Surrogate-model predictions

Crystal, Space group, Case, Method, Remark, (+/0) thermodynamic transition level below the conduction band edge [eV]
zinc-blende GaAs, F-43m, As on Ga's site next to Sc on Ga's site, ML-estimated hybrid DFT (HSE06), shallow levels aren't counted, 0.56